A fitted model's guesses for known or invented materials:

Formula  Method  Remark  Electron barrier [eV]
hexagonal C(0001)/rhombohedral Al2O3(01-12) stack  ML-r2SCAN+rVV10 with HSE06 band edges  this method failed a lab check  4.70
rock-salt NdS(100)/tetragonal Sr3Ti2O7(001) stack  ML-r2SCAN+rVV10 with HSE06 band edges  this method failed a lab check; 4f levels left out  0.03
B2 PrMg(111)/trigonal SrZn2P2(0001) stack  ML-r2SCAN+rVV10 with HSE06 band edges  this method failed a lab check; 4f levels left out  0.57
rhombohedral Bi4Se3(0001)/monoclinic Al2O3(100) stack, coincidence cell 2  ML-r2SCAN+rVV10 with HSE06 band edges  this method failed a lab check  3.09
Pm-3m MgPd(110) on R-3m CaGa2As2(10-14)  ML-r2SCAN+rVV10 with HSE06 band edges  this method failed a lab check  0.80
P4/mmm TiAl(001) on F-43m CdTe(100)  ML-r2SCAN+rVV10 with HSE06 band edges  this method failed a lab check  0.32
Fm-3m LaTe(100) on Fm-3m Li2Te(110), fit 2  ML-r2SCAN+rVV10 with HSE06 band edges  this method failed a lab check  0.67
cubic SrMg(100)/trigonal CaMg2As2(0001) stack  ML-r2SCAN+rVV10 with HSE06 band edges  this method failed a lab check  0.68